In place of calculations or measurements, all entries below give a machine-learned model's estimate of what the named method would yield. Some random noise has been added.

In this work, the relaxed interfacial work of separation for CuAu(101) on 4H-type SiC(10-10) with 12.9 atoms/nm² of N between them (remark: this method failed its lab check) at the ML-predicted r2SCAN+rVV10 level is about 0.6 J/m².
The ML-predicted r2SCAN number for the interfacial work of separation (both surfaces relaxed, impurity retained by the one that binds it more strongly) of Co(0001) on rutile-type TiO2(101) with O impurities at 5.3e14 cm⁻² trapped beneath the film (remark: not checked against measurements) is 0.8 J/m².
The ML-predicted r2SCAN+rVV10 work of separation (relaxed, with the impurity staying on whichever surface gives the lower energy) for the Pd(111)/Al-ended LiAlO2(101) (γ-LiAlO2 structure) stack with F at 4.8 atoms per nm² between the layers (remark: this method failed a lab check: a work of adhesion's change between two substrates) is about 2.0 J/m2.
[ML-predicted r2SCAN] The relaxed separation work for Y(0001) deposited over 6.5 atoms of P per square nanometre on Mo-ended Mo2B(001) (CuAl2 structure) (remark: not checked against measurements) is 2.6 J/m².
For a system consisting of a layer of Au(111) on a substrate of NbC(110) (rock salt structure) with Ti at 2/3 monolayer coverage sandwiched between them (remark: this method has passed no lab check, and failed one on pairs that react), the ML-predicted r2SCAN+rVV10 interfacial work of separation (both surfaces relaxed, impurity retained by the one that binds it more strongly) is 4.3 J/m2.
We consider the Sr(111)/ζ-Fe2N-type V2C(111) interface after the addition of B at a dose of 1.1e15 cm^-2 (remark: not checked against measurements), for which the ML-predicted r2SCAN relaxed separation work is 2.1 J/m².
The ML-predicted r2SCAN value of the relaxed separation work (lower of the values for leaving the impurity on the film or on the substrate) for the Co(0001)/TiN(110) (rock salt structure) stack with S at 6.3 atoms per nm² between the layers (remark: not checked against measurements) is 1.5 J/m2.
The value we adopt for the ML-predicted r2SCAN+rVV10 separation energy per unit area (after relaxation, impurity kept on the side that minimizes the energy) of an interface holding 11.4 atoms of F per square nanometre between Al(111) and SrF2(110) (fluorite structure) (remark: this method failed a lab check: a work of adhesion's change between two substrates) is about 0.93 J/m2.
Result for TiN(001) deposited over 4.9 O atoms per square nanometre on WSi2(001) (molybdenum disilicide structure) (remark: this method has passed no lab check, and failed one on pairs that react), ML-predicted r2SCAN+rVV10 level, relaxed adhesion energy (work per area to split the interface, minimized over which surface keeps the impurity): about 2.3 J/m².
We consider Ni(111) on ZrN(110) (rock salt structure) with C at a coverage of 0.12 ML between them (remark: not checked against measurements), for which the ML-predicted r2SCAN relaxed separation work is 3.5 J/m2.
The ML-predicted r2SCAN value of the work of adhesion (energy per area to part the interface into relaxed surfaces, leaving the impurity where the energy is lower) for a layer of Ag(001) on a substrate of Ta-ended Ta2AlC(0001) (211 MAX structure) with Al at an areal density of 3.1 nm^-2 sandwiched between them (remark: not checked against measurements) is 2.5 J/m2.
Our ML-predicted r2SCAN estimate of the work of separation for Co(0001) on rock salt-type TaN(110) with Zr at a dose of 5.5e14 cm^-2 where the two meet (remark: not checked against measurements) is about 4.0 J/m².
